NbBi₂O₄Cl₃ (P2₁/m) by ML-r2SCAN+U (remark: without LO-TO splitting) => highest optical phonon frequency at Γ 822 cm-1
Cs3Cr4O4(PO4)3 (Cm), at 300 K by ML-r2SCAN+U => κL (isotopically pure) 1.2 W m-1 K-1
N2TeSe (Pmc21) by ML-r2SCAN+rVV10 => conduction-band effective mass 0.5 mₑ
SiC (111)B (F4̄3m)/BaHI (001) heterojunction by ML-r2SCAN+rVV10 with HSE06 band edges => valence band offset ΔEv (positive if lower in BaHI) 0.4 eV
PbSn2O6 (P-31m) by ML-HSEsol => heat of formation -1.4 eV atom⁻¹
AuPt₂RhBa₆ (R3) by ML-r2SCAN => heat of formation -0.6 eV atom⁻¹
Pb (100)/BaSi₂Se₆ (001) (Cmce) interface by ML-r2SCAN+rVV10 (remark: this method failed a lab check) => ideal work of separation (W_sep) 0.3 J/m2
NaCd2InTe4 (I-42m) by ML-r2SCAN and r2SCAN+rVV10 => clamped-ion dielectric permittivity ε(∞) 6.7
Li2HgO2 (I4/mmm) by ML-r2SCAN => clamped-ion dielectric permittivity ε(∞) 3.9
GeF₂ (101)/CuPN₂ (100) heterojunction by ML-r2SCAN+rVV10 with HSE06 band edges => valence band offset ΔEv (positive if lower in CuPN₂) -1.3 eV
Y2TiSnO6 (P1) by ML-r2SCAN+rVV10 => predicted VBM–CBM gap 1.9 eV
In₄Ni (P4/mmm) by ML-r2SCAN => predicted VBM–CBM gap 0.0 eV
SrOsO4 (Pbcm) by ML-HSE06 => clamped-ion dielectric permittivity ε(∞) 5.4
Ti₁₂CaSr₂O₃₀ (Cm) by ML-HSE06 => clamped-ion dielectric permittivity ε(∞) 4.4
Fe2SnP (Pmmn), (001) surface by ML-r2SCAN => surface energy γ 0.8 J/m2
amorphous indium-tellurium-selenium (5 at.% In, 50 at.% Te and 45 at.% Se) by ML-r2SCAN+rVV10 (remark: a learned potential made the glass) => E_form 0.0 eV atom⁻¹
amorphous silicon-arsenic-selenium (27 at.% Si, 42 at.% As and 31 at.% Se) by ML-r2SCAN+rVV10 (remark: a learned potential made the glass) => E_form -0.1 eV atom⁻¹
amorphous Ta35Bi33Ga18Pb14 oxide by ML-r2SCAN+rVV10 (remark: a learned potential made the glass) => volumetric mass density 7.8 g/cm³
ThGeSi (P4/nmm), (001)-oriented surface by an ML model of the study of adsorption in HSE06 (starting from r2SCAN+rVV10's structures) => sulfur adsorption energy calculated with the HSE06 hybrid functional -1.3 eV
Ir₂Se (Pnma), (120)-oriented surface by ML-r2SCAN => work function 5.0 eV
Cu (111)/MoS₂ monolayer junction by ML-r2SCAN+rVV10 => rigid work of separation 1.0 J/m2
V₂AlMg₄N₇ (Pm) by ML-r2SCAN => predicted VBM–CBM gap 2.0 eV
amorphous Al₂O₃/crystalline Ca₃ScN₄ interface by ML-r2SCAN (remark: a learned potential made the glass; this method failed a lab check) => effective work function 3.5 eV
Y₃₂Sn₂SbTe₃Rh₃₂ (I4/mcm) by ML-r2SCAN => predicted VBM–CBM gap 0.0 eV